# Output of a DFT surrogate for real and hypothetical materials (not first-principles results)

According to ML-DFT (r2SCAN), TlMoHf2 (Fm-3m, #225) has a universal anisotropy index of 0.51. At the ML-r2SCAN+rVV10 level, BiSc2Ca2Sb (I4mm, #107) shows a universal anisotropy index of 0.224. According to ML-DFT (r2SCAN), W3Ti3B4 (Amm2, #38) has a universal anisotropy index of 0.071. At the ML-DFT (r2SCAN) level, Zn10Co3CuRh2 (I4/mmm) shows a universal anisotropy index of 1.60. According to ML-DFT (r2SCAN), In2GaPd6 (P-62m, #189) has a universal anisotropy index of 1.83. According to ML-r2SCAN+rVV10, C6H4P6O8Pb3 (C2/c, #15) has a universal anisotropy index of 1.24. At the ML-DFT (r2SCAN) level, Au2Pt4Ga3Pm9 (P4/mmm, #123) shows a universal anisotropy index of 0.183. At the ML-DFT (r2SCAN) level, VCoRuGa (F-43m) shows a universal anisotropy index of 0.93. According to ML-DFT (r2SCAN), Pt7Hf (Fddd, #70) has a universal anisotropy index of 0.45. At the ML-DFT (r2SCAN) level, NiPt15Zn4 (P4/mmm) shows a universal anisotropy index of 0.40. According to ML-r2SCAN+rVV10, La8TeIr4S (R3, #146) has a universal anisotropy index of 0.38. At the ML-r2SCAN+rVV10 level, AuSbSe3 (C2/m, #12) shows a universal anisotropy index of 4.9. According to ML-DFT (r2SCAN), Co3Zn4Ag (C2/m, #12) has a universal anisotropy index of 2.46. According to ML-DFT (r2SCAN), Pt3Ca (P63/mmc, #194) has a universal anisotropy index of 0.32. According to ML-r2SCAN+rVV10, PtLaTe4 (P2/m, #10) has a universal anisotropy index of 3.0. According to ML-DFT (r2SCAN), Zr3Co2PdZn2Al (C2/m) has a universal anisotropy index of 1.04.